{"formula": "amorphous Zn oxynitride with 48% N", "xc": "ML-r2SCAN", "remark": "a learned potential made the glass", "dielectric constant κ (static)": 14.1}
{"formula": "amorphous Fe87Zn13 oxide", "xc": "ML-r2SCAN", "remark": "a learned potential made the glass", "dielectric constant κ (static)": 15.1}
{"formula": "a-Si0.92Nb0.08OxNy (N/(N+O) = 0.59)", "xc": "ML-r2SCAN", "remark": "a learned potential made the glass", "dielectric constant κ (static)": 7.8}
{"formula": "amorphous As28Ga18P6Se48", "xc": "ML-r2SCAN", "remark": "a learned potential made the glass", "dielectric constant κ (static)": 13.2}
{"formula": "a-Al0.51Hf0.49OxNy (N/(N+O) = 0.2)", "xc": "ML-r2SCAN", "remark": "a learned potential made the glass", "dielectric constant κ (static)": 15.1}
{"formula": "a-ZnO-TiO2-In2O3-Al2O3 (40.5 mol% TiO2, 11.9 mol% In2O3 and 7.1 mol% Al2O3, balance ZnO)", "xc": "ML-r2SCAN", "remark": "a learned potential made the glass", "dielectric constant κ (static)": 18.0}
{"formula": "amorphous Si5Se48Sn47", "xc": "ML-r2SCAN", "remark": "a learned potential made the glass", "dielectric constant κ (static)": 28.4}
{"formula": "a-In2O3-B2O3-SnO2 (36 mol% In2O3 and 24 mol% B2O3, balance SnO2)", "xc": "ML-r2SCAN", "remark": "a learned potential made the glass", "dielectric constant κ (static)": 12.7}
{"formula": "a-TiO2-SiO2-BaO (24 mol% SiO2 and 3 mol% BaO, balance TiO2)", "xc": "ML-r2SCAN", "remark": "a learned potential made the glass", "dielectric constant κ (static)": 18.1}
{"formula": "amorphous Sb37Ge11Se48In4", "xc": "ML-r2SCAN", "remark": "a learned potential made the glass", "dielectric constant κ (static)": 26.8}
{"formula": "a-Nb0.78Sn0.16Ga0.06O2.36", "xc": "ML-r2SCAN", "remark": "a learned potential made the glass", "dielectric constant κ (static)": 20.1}
{"formula": "a-Ga27Ge8S54Te11", "xc": "ML-r2SCAN", "remark": "a learned potential made the glass", "dielectric constant κ (static)": 11.0}
{"formula": "a-Al2O3-HfO2-SiO2 (32.5 mol% Al2O3 and 31.8 mol% SiO2, balance HfO2)", "xc": "ML-r2SCAN", "remark": "a learned potential made the glass", "dielectric constant κ (static)": 9.6}
{"formula": "a-Al0.62Si0.32B0.06OxNy (N/(N+O) = 0.34)", "xc": "ML-r2SCAN", "remark": "a learned potential made the glass", "dielectric constant κ (static)": 8.0}
{"formula": "a-As30In17Sb23Te30", "xc": "ML-r2SCAN", "remark": "a learned potential made the glass", "dielectric constant κ (static)": 33.8}
{"formula": "a-K2O-La2O3 (37 mol% La2O3, balance K2O)", "xc": "ML-r2SCAN", "remark": "a learned potential made the glass", "dielectric constant κ (static)": 14.7}
{"formula": "a-Si0.74Zr0.26O2", "xc": "ML-r2SCAN", "remark": "a learned potential made the glass", "dielectric constant κ (static)": 6.21}
{"formula": "a-Si0.92Ca0.08OxNy (N/(N+O) = 0.29)", "xc": "ML-r2SCAN", "remark": "a learned potential made the glass", "dielectric constant κ (static)": 5.88}
{"formula": "a-Ga19Ge30Te51", "xc": "ML-r2SCAN", "remark": "a learned potential made the glass", "dielectric constant κ (static)": 21.4}
{"formula": "a-As47Ge17Se10Te26", "xc": "ML-r2SCAN", "remark": "a learned potential made the glass", "dielectric constant κ (static)": 17.8}
{"formula": "amorphous Al77Zr13Sr10 oxynitride with 6% N", "xc": "ML-r2SCAN", "remark": "a learned potential made the glass", "dielectric constant κ (static)": 10.7}
{"formula": "amorphous Si71Y29 oxynitride with 51% N", "xc": "ML-r2SCAN", "remark": "a learned potential made the glass", "dielectric constant κ (static)": 10.9}
{"formula": "a-WO3-BaO-ZrO2 (40 mol% BaO and 17 mol% ZrO2, balance WO3)", "xc": "ML-r2SCAN", "remark": "a learned potential made the glass", "dielectric constant κ (static)": 12.0}
{"formula": "a-Al0.47Ge0.46Si0.07OxNy (N/(N+O) = 0.13)", "xc": "ML-r2SCAN", "remark": "a learned potential made the glass", "dielectric constant κ (static)": 8.5}